{"compound": "Ba₈Ac₈YAl₇Te₄Se₂₈", "space_group": "P1", "method": "ML-DFT-r2SCAN", "estimated VBM–CBM gap [eV]": 2.44}